* triclinic C8H7ClFNO (P-1): ML-r2SCAN+rVV10 average electron effective mass 5.6 m_e
* triclinic Li5Ca3Gd5Mg2O15 (P-1): ML-DFT-r2SCAN average electron effective mass 2.60 m_e
* trigonal SrMg2Cr2CuO7 (P3): ML-DFT-r2SCAN average electron effective mass 7.4 m_e
* monoclinic Ni29Ir2O32 (Cm): ML-r2SCAN+U average electron effective mass 2.9 m_e
* monoclinic Ge2TeS2 (Cc): ML-r2SCAN+rVV10 average electron effective mass 1.10 m_e
* rhombohedral La15Cu16AlO48 (R3): ML-r2SCAN+U average electron effective mass 1.81 m_e
* triclinic KRbMn2PdO7 (P-1): ML-DFT-r2SCAN average electron effective mass 5.7 m_e
* AgCd2InS4 (I-42m): ML-r2SCAN+rVV10 average electron effective mass 0.155 m_e
* monoclinic Mg2Ti2(PO4)3 (P21/c): ML-r2SCAN+U average electron effective mass 23.2 m_e
* orthorhombic Ca3VCu9Sn2O21 (C2221): ML-r2SCAN+U average electron effective mass 2.26 m_e
* Sm2ZnPbO6 (P21/c): ML-DFT-r2SCAN average electron effective mass 0.58 m_e
* beta-BaZrF6: ML-r2SCAN+rVV10 average electron effective mass 10.6 m_e
* rhombohedral K3Rb2Na3Tl8Cl16 (R-3m): ML-r2SCAN+rVV10 average electron effective mass 0.65 m_e
* monoclinic Ag5H2F12 (P21/c): ML-DFT-r2SCAN average electron effective mass 9.5 m_e
* tetragonal Ba2SnO4 (P42/ncm): ML-DFT-r2SCAN average electron effective mass 0.42 m_e
* orthorhombic CoMnCrO4 (Imma): ML-r2SCAN+U average electron effective mass 1.36 m_e
* monoclinic NaNiF3 (P21/m): ML-DFT-r2SCAN average electron effective mass 9.2 m_e
* monoclinic C11H11F3O4 (C2): ML-r2SCAN+rVV10 average electron effective mass 6.1 m_e
* monoclinic BaIn2Sn2O8 (P21/c): ML-DFT-r2SCAN average electron effective mass 0.35 m_e
* Mn6ZnIBr2N3Cl2 (R3m): ML-r2SCAN+rVV10 average electron effective mass 0.92 m_e
* monoclinic Na5Zn4In4Sb5I10 (C2): ML-r2SCAN+rVV10 average electron effective mass 0.232 m_e
* orthorhombic PoHf3O8 (Immm): ML-DFT-r2SCAN average electron effective mass 0.89 m_e
* tetragonal Nd3AgSiSe7 (P42/mmc): ML-r2SCAN+rVV10 average electron effective mass 0.69 m_e
* monoclinic Ca3SrN2I2 (Pm): ML-DFT-r2SCAN average electron effective mass 0.61 m_e
* triclinic TiGe2F9 (P-1): ML-DFT-r2SCAN average electron effective mass 14.6 m_e
* CsRbNa2I4 (P2/m): ML-r2SCAN+rVV10 average electron effective mass 0.33 m_e
* tetragonal Rb2WBr2Cl4 (I4/mmm): ML-r2SCAN+U+rVV10 average electron effective mass 3.4 m_e
* tetragonal Ba2SrBeO4 (P4/mcc): ML-r2SCAN+rVV10 average electron effective mass 0.68 m_e
* triclinic BaSbS2F (P-1): ML-r2SCAN+rVV10 average electron effective mass 0.66 m_e
* rhombohedral HfZr2Pt4Sb4 (R3): ML-DFT-r2SCAN average electron effective mass 0.82 m_e
* C14H12BrFN2O4 (P21): ML-r2SCAN+rVV10 average electron effective mass 9.4 m_e
* monoclinic TaH2P3O10·2H2O (P2/c): ML-r2SCAN+U+rVV10 average electron effective mass 9.3 m_e